Compound, Method, Remark, Electron barrier from the first layer into the second [eV]
InAs/Al0.6875Ga0.3125Sb on Ge(110), ML-HSE06 + SOC, this method failed a lab check, 0.52
"AlxGa1−xAs (x = 0.0625)/ZnSe1−xTex (x = 0.3125) interface, (110) orientation, at the in-plane lattice constant of InP", ML-HSE06 + SOC, this method failed a lab check, 0.49
"InAs1−xPx (x = 0.8125)/In0.1875Ga0.8125As0.5Sb0.5 interface, (110) orientation, at the in-plane lattice constant of InP", ML-HSE06 + SOC, this method failed a lab check, 0.17
"GaAs1−xSbx (x = 0.0625)/InP interface, (110) orientation, at the in-plane lattice constant of Ge", ML-HSE06 + SOC, this method failed a lab check, -0.09
"AlAs/In0.25Ga0.75As0.625P0.375 interface, (001) orientation, at the in-plane lattice constant of GaAs", ML-HSE06 + SOC, this method failed a lab check, -0.13
AlAs/AlAs0.5625P0.4375 on AlAs0.25P0.75(001), ML-HSE06 + SOC, this method failed a lab check, -0.06
"AlAs0.125P0.375Sb0.5/MgSe1−xTex (x = 0.1875) interface, (001) orientation, at the in-plane lattice constant of In0.555Ga0.445As", ML-HSE06 + SOC, this method failed a lab check, 0.16
"Si1−xGex (x = 0.09375)/Zn0.5625Mg0.4375S0.75Se0.25 interface, (110) orientation, at the in-plane lattice constant of GaAs0.3125P0.6875", ML-HSE06 + SOC, this method failed a lab check, 0.37